Estimates, from a fitted model

Mn3Ni, ML-estimated θ_D: 421 K (RT)
> what's the room-temperature ML-estimated Debye temperature Θ_D of Eu4AlV3Ir?
230 K
Importantly, the ML-estimated Debye temperature of AlCu₅Sn₂ is 270 K.
CdPZn₅: ML-estimated characteristic Debye temperature = 250 kelvins
The ML-estimated Debye θ of FeOSb lies near 450 K.
The ML-estimated Debye θ of molybdenum monosulfide [Fm3̄m, no. 225] takes the value 370 kelvin.